Surrogate-model predictions

1. ZnTe (F-43m), Ge migration by the vacancy mechanism, zinc-blende, on Zn's site, paired with a vacancy of Zn, charge 0: ML-HSE06 migration barrier 1.69 eV
2. zinc selenide (ZnSe) (F-43m, no. 216), migration of the Ti interstitial, zinc-blende, q = +2: ML-r²SCAN migration barrier 1.24 eV
3. scandium oxide (Sc2O3) (Ia-3, no. 206), O-vacancy-assisted migration of O-site C, bixbyite, q = 0: ML-estimated r²SCAN migration barrier 2.06 eV
4. BAs (F-43m, no. 216), migration of the Ru interstitial, zinc-blende, q = +2: ML-r²SCAN migration barrier 2.5 eV
5. yttrium aluminum oxide (Y3Al5O12) (Ia-3d, no. 230), migration of the Se interstitial, garnet, q = +6: ML-estimated HSE06 migration barrier 2.34 eV
6. calcium fluoride (CaF2) (Fm-3m, no. 225), migration of the vanadium interstitial, fluorite-type, q = +5: ML-estimated r²SCAN migration barrier 2.57 eV
7. Si3N4 (P63/m, no. 176), migration of the Pd interstitial, β-phase, q = +2: surrogate r²SCAN migration barrier 0.32 eV
8. Si2N2O (Cmc21, no. 36), migration of the Y interstitial, orthorhombic, q = +1: surrogate HSE06 migration barrier 0.91 eV
9. titanium oxide (TiO2) (P42/mnm, no. 136), O-vacancy-assisted migration of O-site Ga, rutile, q = +1: surrogate HSE06 migration barrier 2.09 eV
10. Ir (Fm-3m, no. 225), Ir-vacancy-assisted migration of Ir-site Pd, fcc: ML-predicted r²SCAN migration barrier 2.48 eV
11. zinc oxide (ZnO) (P63mc, no. 186), migration of the Re interstitial, wurtzite, q = +4: ML-r²SCAN migration barrier 1.38 eV
12. ZrSiO4 (I41/amd, no. 141), migration of the La interstitial, zircon-type, q = +3: surrogate HSE06 migration barrier 1.61 eV
13. C (Fd-3m, no. 227), C-vacancy-assisted migration of C-site Sb, diamond-cubic, q = 0: ML-estimated r²SCAN migration barrier 10.28 eV
14. GeO2 (P42/mnm), As migration by the interstitial mechanism, rutile, charge +5: ML-predicted r²SCAN migration barrier 1.31 eV
15. Ge (Fd-3m, no. 227), migration of the Ru interstitial, diamond-cubic, q = 0: ML-estimated HSE06 migration barrier 0.76 eV
16. indium gallium arsenide (InGaAs2) (P-4m2, no. 115), As-vacancy-assisted migration of As-site F, ordered zinc-blende, q = +3: ML-r²SCAN migration barrier 2.13 eV
17. tin oxide (SnO) (P4/nmm, no. 129), migration of the In interstitial, tetragonal, q = +1: ML-predicted r²SCAN migration barrier 0.71 eV
18. LiTaO3 (R3c), H migration by the interstitial mechanism, rhombohedral, charge -1: ML-r²SCAN migration barrier 0.75 eV
19. magnesium oxide (MgO) (Fm-3m, no. 225), O-vacancy-assisted migration of O-site P, rock-salt, q = +1: surrogate r²SCAN migration barrier 3.12 eV
20. LaAlO3 (R-3c), Pt migration by the interstitial mechanism, rhombohedral, charge 0: ML-predicted r²SCAN migration barrier 1.47 eV
21. Si (Fd-3m, no. 227), migration of the Bi interstitial, diamond-cubic, q = 0: ML-predicted r²SCAN migration barrier 1.27 eV
22. indium phosphide (InP) (F-43m, no. 216), migration of the Pt interstitial, zinc-blende, q = 0: surrogate r²SCAN migration barrier 0.74 eV
23. hafnium oxide (HfO2) (Pca21, no. 29), Hf-vacancy-assisted migration of Hf-site Fe, polar orthorhombic, q = 0: ML-predicted r²SCAN migration barrier 2.87 eV
24. yttrium oxide (Y2O3) (Ia-3, no. 206), Y-vacancy-assisted migration of Y-site B, bixbyite, q = -3: surrogate r²SCAN migration barrier 2.17 eV
25. SnO2 (P42/mnm), W migration by the interstitial mechanism, rutile, charge +1: ML-predicted HSE06 migration barrier 1.48 eV
26. Al2O3 (C2/m), Co migration by the interstitial mechanism, θ-phase, charge +1: ML-estimated HSE06 migration barrier 0.26 eV
27. GaP (F-43m), W migration by the interstitial mechanism, zinc-blende, charge +1: ML-HSE06 migration barrier 1.22 eV
28. cadmium telluride (CdTe) (F-43m, no. 216), Te-vacancy-assisted migration of Te-site Se, zinc-blende, q = +2: surrogate HSE06 migration barrier 1.23 eV
29. YOF (R-3m, no. 166), migration of the Au interstitial, rhombohedral, q = +2: ML-estimated r²SCAN migration barrier 1.56 eV
30. SiO2 (P3221, no. 154), migration of the Sb interstitial, α-quartz, q = +1: surrogate r²SCAN migration barrier 0.58 eV
31. zirconium nitride (ZrN) (Fm-3m, no. 225), Zr-vacancy-assisted migration of Zr-site Sc, rock-salt: ML-r²SCAN migration barrier 4.03 eV
32. titanium nitride (TiN) (Fm-3m, no. 225), N-vacancy-assisted migration of N-site Hf, rock-salt: ML-estimated r²SCAN migration barrier 3.69 eV